Approximate values: calculated results with some random noise added.

Approximate DFT (r2SCAN) puts the unrelaxed interfacial separation energy per unit area for Ti on amorphous HfSiO4 (remark: a learned potential made the glass) at 4.21 J/m^2.
Approximate r2SCAN+rVV10 with HSE06 band edges predicts the conduction-band edge of WSeS above that of ZrS2 for WSeS/ZrS2 bilayer to be about 1.10 eV.
If approximate DFT (r2SCAN) is used for the complex formed by C substituting for O and an O monovacancy in α-quartz SiO2 (#154) (remark: C_O–v_O(-1) has rearranged away from the named sites; C_O–v_O(-2) has rearranged away from the named sites), the resulting (−/2−) charge transition level above the VBM is about 5.1 eV.
[approximate r2SCAN with HSE06 band edges] The n-type barrier height for the interface between IrSn and AlGaN2(0001) (remark: this method failed its lab check) is about 1.23 eV.
Within the approximate DFT (r2SCAN) approximation, the solute–vacancy binding energy E_b (E_b > 0 for attraction) for diffusion of Mo-site Ga via Mo vacancies in bcc Mo (#229) takes the value about 0.3 eV.
Our approximate r2SCAN with HSE06 band edges estimate of the n-type barrier height for the interface between LaCu2 and Ga2AsSb(001) (remark: this method failed its lab check) is -0.1 eV.
[approximate DFT (r2SCAN)] The E_b for Be_Si^0 + Be_Si^0 -> (Be_Si-Be_Si)^0 (energy released on pairing) for Be on Si's site next to Be on Si's site in 4H-SiC (P63mc) (remark: Be_Si–Be_Si(0) may not be converged; Be_Si–Be_Si can rearrange into a lower defect) is 0.2 eV.
Question: For the complex formed by Al substituting for Hf and Mg substituting for Hf in ferroelectric orthorhombic HfO2 (remark: the host may rearrange around Al_Hf–Mg_Hf(0); the host may rearrange around Al_Hf–Mg_Hf(-1)), what is the (0/−) charge transition level above the VBM in approximate hybrid DFT (HSE06)? Answer: 1.28 eV.
